Surrogate-model predictions

With estimated HSE06, we obtain for La on the Hf site next to a vacancy on the Hf site in monoclinic HfO2 (remark: shallow levels aren't counted) a thermodynamic charge transition level (-1/-3) from the valence band of 2.14 eV.
With ML-estimated HSE06, we obtain for the O_i defect as a nearest neighbour of Ag occupying one Si site in α-quartz SiO2 an energy gain upon Ag_Si(-1) + O_i(0) → Ag_Si–O_i(-1) of 2.29 eV.
With surrogate HSE06, we obtain for the Y_Al-H_i complex in alpha-Al2O3 (R-3c) a binding energy with pair and constituents neutral of 0.13 eV.
With ML-estimated r2SCAN, we obtain for Cu on the Si site paired with a Si vacancy carrying total charge +1 in SiC (3C) a diffusion barrier of 3.79 eV.
With ML-estimated HSE06, we obtain for the I_O-Y_Zr pair in Hf0.5Zr0.5O2 in hafnia's polar orthorhombic form, with Hf and Zr in alternate (001) planes an energy gain upon I_O(+5) + Y_Zr(+1) + h⁺ → I_O–Y_Zr(+7) of 1.24 eV.
Calculations on Se on Si's site next to interstitial Co in silicon with ML-estimated HSE06 (remark: shallow levels aren't counted) yield a transition level for +1/0 relative to the VBM of 1.02 eV.
Calculations on one O atom in place of a host N atom and one Ga atom in an interstitial position on neighbouring sites in wurtzite GaN with surrogate HSE06 yield a Fermi-level-dependent binding energy at mid-gap of -1.09 eV.